Machine-learning estimates, not calculations

surrogate r2SCAN+rVV10 run on P6/mmm YGa2(10-11) on I-42d CuBS2(103) (remark: this method failed a lab check: work of separation) finished: separation work = 1.19 J/m^2
surrogate r2SCAN+rVV10 run on monoclinic Co₂Al₉(101)/tetragonal TaBO₄(100) (remark: this method failed a lab check: work of separation) finished: separation work = 1.71 J/m^2
surrogate r2SCAN+rVV10 run on Ibam V6Si5(010) on C2/m Ni3Sn4(20-1) finished: separation work = 2.92 J/m^2
surrogate r2SCAN+rVV10 run on cubic ScSe(100)/cubic Na₂Se(110) (remark: this method failed a lab check: work of separation) finished: separation work = 0.37 J/m^2
surrogate r2SCAN+rVV10 run on cubic TbZn(111)/cubic ScSb(100) finished: separation work = 1.77 J/m^2
surrogate r2SCAN+rVV10 run on cubic K₂O(111)/cubic AlSb(111)B finished: separation work = 1.31 J/m^2
surrogate r2SCAN+rVV10 run on Cmcm ZrGe2(010) on P6/mmm NbAu2(10-11) finished: separation work = 3.02 J/m^2
surrogate r2SCAN+rVV10 run on orthorhombic CoB(210)/tetragonal SrZnF₄(001) (remark: this method failed a lab check: work of separation) finished: separation work = 0.73 J/m^2
surrogate r2SCAN+rVV10 run on P63/mmc Re(0001) on R-3c Cr2O3(01-12) (remark: this method failed a lab check: work of separation) finished: separation work = 2.51 J/m^2
surrogate r2SCAN+rVV10 run on TiSi₂(010) (Fddd)/orthorhombic FeAl₃Si₂(110) finished: separation work = 2.67 J/m^2
surrogate r2SCAN+rVV10 run on cubic ScSe(100)/cubic K₂Pt(110) (remark: this method failed a lab check: work of separation) finished: separation work = 0.76 J/m^2
surrogate r2SCAN+rVV10 run on cubic ZnGa₂O₄(110)/tetragonal InGaAs₂(100) [zincblende (110)] finished: separation work = 1.17 J/m^2
surrogate r2SCAN+rVV10 run on Pm-3m Cu3Au(111) on Pmmn Cu3Al(100) finished: separation work = 3.31 J/m^2
surrogate r2SCAN+rVV10 run on monoclinic BiVO₄(111̄)/cubic K₂SnCl₆(100) finished: separation work = 0.28 J/m^2
surrogate r2SCAN+rVV10 run on hexagonal WC(101̄0)/hexagonal MgMoN₂(0001) (remark: this method failed a lab check: work of separation) finished: separation work = 2.62 J/m^2
surrogate r2SCAN+rVV10 run on tetragonal Sn(110)/trigonal Ta₂C(101̄0) finished: separation work = 3.26 J/m^2
surrogate r2SCAN+rVV10 run on orthorhombic IrGe(001)/orthorhombic CrB₄(101) finished: separation work = 2.82 J/m^2
surrogate r2SCAN+rVV10 run on tetragonal Pt₂Si(100)/tetragonal TaNi₂(001) finished: separation work = 3.87 J/m^2
surrogate r2SCAN+rVV10 run on hexagonal Re(101̄0)/hexagonal LaSeF(101̄0) (remark: this method failed a lab check: work of separation) finished: separation work = 0.6 J/m^2
surrogate r2SCAN+rVV10 run on hexagonal Ni₃N(101̄1)/orthorhombic HfSi₂(001) finished: separation work = 4.45 J/m^2
surrogate r2SCAN+rVV10 run on cubic TmMg(110)/cubic Si(100) (remark: this method failed a lab check: work of separation) finished: separation work = 2.76 J/m^2
surrogate r2SCAN+rVV10 run on tetragonal Hf₂Si(001)/cubic LiGa(100) finished: separation work = 2.89 J/m^2
surrogate r2SCAN+rVV10 run on cubic TmIn₃(100)/tetragonal NbAs(001) finished: separation work = 3.14 J/m^2
surrogate r2SCAN+rVV10 run on orthorhombic ZnO₂H₂(001)/cubic BAs(110) finished: separation work = 1.89 J/m^2
surrogate r2SCAN+rVV10 run on cubic Ni(100)/tetragonal AlInP₂(001) [zincblende (100)] (remark: this method failed a lab check: work of separation) finished: separation work = 2.92 J/m^2
surrogate r2SCAN+rVV10 run on P21/m ZrTe3(001) on P63/mmc NiAs(10-10) finished: separation work = 0.43 J/m^2
surrogate r2SCAN+rVV10 run on cubic Ag(110)/tetragonal Nb₃Si(100) finished: separation work = 2.52 J/m^2
surrogate r2SCAN+rVV10 run on trigonal Ta₂N(112̄1̄)/rhombohedral KNdTe₂(101̄1) (remark: this method failed a lab check: work of separation) finished: separation work = 1.07 J/m^2
surrogate r2SCAN+rVV10 run on cubic ScPt₃(111)/cubic DyH₂(111) finished: separation work = 2.89 J/m^2
surrogate r2SCAN+rVV10 run on RuAl(110) on TiO2-ended SrTiO3(001) (cubic perovskite structure) (remark: this method failed a lab check: a work of adhesion's change between two substrates) finished: ideal work of separation (W_sep) = 1.69 J/m^2
surrogate r2SCAN+rVV10 run on cubic DyH₂(111)/cubic PrMg₂(111) finished: separation work = 1.44 J/m^2
surrogate r2SCAN+rVV10 run on cubic LaRh₂(111)/tetragonal Pt₃Ge(211) finished: separation work = 3.57 J/m^2